Machine-learning estimates, not calculations

Y(0001) on BaWO4(001) (scheelite structure) was studied in surrogate r2SCAN+rVV10 (remark: this method failed a lab check: a work of adhesion's change between two substrates), where its reversible work per unit area to separate the interface into two free surfaces equals 1.28 J/m².